ML estimates for materials that may not exist (not first-principles results)

ML-r2SCAN+rVV10 run on NbAu2(11-20) on top of K2MgH4(001) (remark: this method failed a lab check) finished: work of separation W_sep = 0.98 J/m²
ML-r2SCAN+rVV10 run on P63/mmc BaNiO3(11-20) on P21/c SrBiO3(10-1) (remark: this method failed a lab check) finished: work of separation W_sep = 1.44 J/m²
ML-r2SCAN+rVV10 run on P3221 SiO2(01-11) on Fm-3m Mg2Ge(111), fit 2 (remark: this method failed a lab check) finished: work of separation W_sep = 1.67 J/m²
ML-r2SCAN+rVV10 run on AgAlS2(101) on top of BiF3(100) (remark: this method failed a lab check) finished: work of separation W_sep = 1.05 J/m²
ML-r2SCAN+rVV10 run on Sr(0001) on top of TiGe2(001) (remark: this method failed a lab check) finished: work of separation W_sep = 1.74 J/m²
ML-r2SCAN+rVV10 run on TiAl(110) on top of ZnTiO3(0001) (remark: this method failed a lab check) finished: work of separation W_sep = 1.82 J/m²
ML-r2SCAN+rVV10 run on AgScSe2(0001) on top of SrF2(111) (remark: this method failed a lab check) finished: work of separation W_sep = 0.52 J/m²
ML-r2SCAN+rVV10 run on LaOBr(001) on top of Rb2Se(110) (remark: this method failed a lab check) finished: work of separation W_sep = 0.21 J/m²
ML-r2SCAN+rVV10 run on SrCN2(01-12) on top of rock-salt NdBi(100) (remark: this method failed a lab check) finished: work of separation W_sep = 0.60 J/m²
ML-r2SCAN+rVV10 run on AlB2-type YSi2(10-11) on top of Bi2Te2Se(0001) (remark: this method failed a lab check) finished: work of separation W_sep = 0.42 J/m²
ML-r2SCAN+rVV10 run on Li2CeP2(0001) on top of cubic PbTiO3(110) (remark: this method failed a lab check) finished: work of separation W_sep = 1.00 J/m²
ML-r2SCAN+rVV10 run on rhombohedral InSe(0001) on top of CuGaS2(110) (remark: this method failed a lab check) finished: work of separation W_sep = 0.23 J/m²
ML-r2SCAN+rVV10 run on P-4m2 InGaSb2(100) [zincblende (110)] on I-43m Li3NbO4(110) (remark: this method failed a lab check) finished: work of separation W_sep = 0.36 J/m²
ML-r2SCAN+rVV10 run on WP2(010) on top of SnNb2O6(100) (remark: this method failed a lab check) finished: work of separation W_sep = 0.33 J/m²
ML-r2SCAN+rVV10 run on BaF2(110) on top of Y5Si3(0001) (remark: this method failed a lab check) finished: work of separation W_sep = 1.19 J/m²
ML-r2SCAN+rVV10 run on LiPd(0001) on top of SnTe(100) (remark: this method failed a lab check) finished: work of separation W_sep = 1.58 J/m²
ML-r2SCAN+rVV10 run on 1T'-MoTe2(001) on top of KPrS2(10-14) (remark: this method failed a lab check) finished: work of separation W_sep = 0.34 J/m²
ML-r2SCAN+rVV10 run on SrRuO3(100) on top of Bi2O2Te(101) (remark: this method failed a lab check) finished: work of separation W_sep = 1.19 J/m²
ML-r2SCAN+rVV10 run on FeAl6(100) on top of Ba2ZrS4(001) (remark: this method failed a lab check) finished: work of separation W_sep = 1.02 J/m²
ML-r2SCAN+rVV10 run on BaS3(001) on top of CuGaS2(101) (remark: this method failed a lab check) finished: work of separation W_sep = 0.59 J/m²
ML-r2SCAN+rVV10 run on PdTe2(0001) on top of In(101) (remark: this method failed a lab check) finished: work of separation W_sep = 0.87 J/m²
ML-r2SCAN+rVV10 run on Ru(10-10) on top of Bi2O2Se(112) (remark: this method failed a lab check) finished: work of separation W_sep = 2.06 J/m²
ML-r2SCAN+rVV10 run on P6/mmm SrPd5(0001) on Fm-3m SrTe(100) (remark: this method failed a lab check) finished: work of separation W_sep = 1.60 J/m²
ML-r2SCAN+rVV10 run on Fm-3m CaF2(111) on R-3m Ba3V2O8(0001) (remark: this method failed a lab check) finished: work of separation W_sep = 0.38 J/m²